# Predictions of a model fitted to DFT for materials that may not exist (not first-principles results)

Na3Ti4Bi3H9Rh3N5 in Cmmm by ML-r2SCAN meta-GGA → predicted bandgap 0.00 eV
Ir(111) on MoN(10−11) (δ-MoN structure) by ML-r2SCAN+rVV10 (remark: this method failed a lab check) → work of separation 4.08 J/m²
rhombohedral Cs2K3Rb4Sb3F18 in R3 by ML-r2SCAN meta-GGA → heat of formation -2.83 eV/atom
glassy HfO2-La2O3-Y2O3 (20.8 mol% La2O3 and 5 mol% Y2O3, balance HfO2) by ML-r2SCAN with HSE06's shift (remark: a learned potential made the glass; this method failed a lab check) → predicted Tauc band gap 5.46 eV
tetragonal WAlSb in I4mm by ML-r2SCAN meta-GGA → free-carrier plasma frequency 1.68 eV
In0.1875Al0.1875Ga0.625As/Al0.875In0.125P heterojunction grown on InP(110) by ML-HSE06+SOC (remark: this method failed a lab check) → Ec(In0.125Al0.875P) - Ec(In0.1875Al0.1875Ga0.625As) 0.22 eV
Ti(0001)/FeNi3(100) junction by ML-r2SCAN+rVV10 (remark: this method failed a lab check) → work of separation 5.64 J/m²
Zn2SiO4 in Fd-3m by ML-r2SCAN meta-GGA → ε∞ (r2SCAN) 3.65
a-HfSiO4 covered by W3Nb, with 2 O/nm² at the interface by ML-r2SCAN meta-GGA (remark: a learned potential made the glass) → unrelaxed Wad 1.89 J/m²
hexagonal Ag in P63/mmc, dilute limit of Cu doping by ML-r2SCAN meta-GGA → solution energy E_sol (elemental solute reference) 0.44 eV
cubic W7V in Im-3m by ML-r2SCAN meta-GGA → bulk resistivity at room temperature 5.4 μΩ·cm
amorphous Zr73Ca27 oxide by ML-r2SCAN with HSE06's shift (remark: a learned potential made the glass; this method failed a lab check) → predicted Tauc band gap 5.23 eV
Ga0.8125Al0.1875As/Al0.8125In0.1875P heterojunction grown on GaP(001) by ML-HSE06+SOC (remark: this method failed a lab check) → Ec(In0.1875Al0.8125P) - Ec(Al0.1875Ga0.8125As) -0.46 eV
monoclinic Y3Pt4Ag2 in C2/m by ML-r2SCAN meta-GGA → heat of formation -0.92 eV/atom
InAs/GaAs heterojunction grown on GaSb(001) by ML-HSE06+SOC (remark: this method failed a lab check) → Ec(GaAs) - Ec(InAs) 0.19 eV
tetragonal Pr24Mg7Bi in P4/mmm by ML-HSE06 with spin-orbit coupling (remark: 4f levels left out) → predicted bandgap 0.00 eV